Provenance: each value below was estimated by a machine-learned model emulating the named method, and none was calculated or measured. Some random noise has been added.

Evaluating the relaxed work of separation (impurity left on the energetically preferred surface) for an overlayer of Ir(111) on rock salt-type SrO(110) with 4.5e14 B atoms per square centimetre at the buried interface (remark: this method failed a lab check: a work of adhesion's change between two substrates) with ML-predicted r2SCAN+rVV10 gives about 3.00 J/m².
The entry for the In(101)/ScPO4(100) (zircon structure) junction incorporating a sheet density of 1.3e15 Cl atoms per cm² (remark: this method failed a lab check: a work of adhesion's change between two substrates) records the ML-predicted r2SCAN+rVV10 relaxed interfacial work of separation as 0.4 J/m2.
The ML-predicted r2SCAN value of the dopant segregation energy (positive if the dopant prefers the semiconductor interior to every interface site) for Zn occupying one Si site at the LaH2/Si(111) interface (remark: an idealized interface) is -0.8 eV.
If you need the relaxed film-substrate work of separation for a layer of Ru(0001) on a substrate of zircon-type YVO4(100) with 10.1 Cl atoms per square nanometre sandwiched between them (remark: this method failed a lab check: a work of adhesion's change between two substrates), ML-predicted r2SCAN+rVV10 gives 0.3 J/m2.
For an overlayer of Co(0001) on fluorite-type CaF2(111) with C at 13.1 atoms per nm² at the buried interface (remark: not checked against measurements), the relaxed work of adhesion expected from ML-predicted r2SCAN is 0.0 J/m2.
If you need the impurity-modified work of separation for the interface between Cd(0001) and β-YF3-type YF3(010) containing 9.6 atoms/nm² of C (remark: this method failed a lab check: a work of adhesion's change between two substrates), ML-predicted r2SCAN+rVV10 gives 0.51 J/m2.
ML-predicted r2SCAN+rVV10 puts the impurity-modified work of separation for an interface holding 8.8e14 atoms/cm² of Al between Sr(111) and N-ended ε-Fe2N-type Ta2N(-12-11) (remark: this method has passed no lab check, and failed one on pairs that react) at 1.9 J/m2.
The ML-predicted HSE06 prediction for the complex binding energy (sum of the two neutral formation energies minus that of the neutral pair) of a defect pair in InGaZnO4 with the Sb_O substitutional defect next to Zr substituting for In is 0.6 eV.
Method: ML-predicted r2SCAN; property: segregation energy (best interface site versus semiconductor bulk, negative values favour pile-up); structure: In substituting for Ge at the interface that Ge(001) forms with amorphous La2O3 (remark: an idealized interface; a learned potential made the glass); value: -0.67 eV.
For an extra Pt atom between lattice sites directly beside P substituting for O in GeO2 (P3121), the complex binding energy (sum of the two neutral formation energies minus that of the neutral pair) at the ML-predicted HSE06 level of theory is 4.9 eV.
The ML-predicted HSE06 binding energy (energy released when two neutral defects form a neutral pair) for a single Se atom replacing Ge immediately neighbouring substitutional La on the Ge site in germanium is 2.6 eV.
System: the Pt2Sn3/Si(001) heterointerface hosting Zn on a host lattice site (remark: an idealized interface); functional: ML-predicted r2SCAN; interface segregation energy: -2.2 eV.
Within the ML-predicted HSE06 approximation, the neutral binding energy (referenced to the two isolated neutral defects, positive if pairing is favoured) for the first-neighbour pair formed by B occupying one Cd site and the F_Te substitutional defect in zinc-blende CdTe takes the value 0.37 eV.
Property: neutral-interstitial binding energy; system: the Cu interstitial attached to a vacancy with one Ga on neighbouring lattice sites in germanium; ML-predicted HSE06 value: 3.2 eV.
